Predictions of a model fitted to DFT (not calculations).

[ML-PBEsol] Zr2Sc4Nb5Zn2N4 (P4/mmm, No. 123): bulk elastic modulus = 162 GPa
[ML-r2SCAN] CdHf on amorphous HfSiO4 with 7 O/nm² between them (remark: a learned potential made the glass; this method failed a lab check): effective work function = 4.1 eV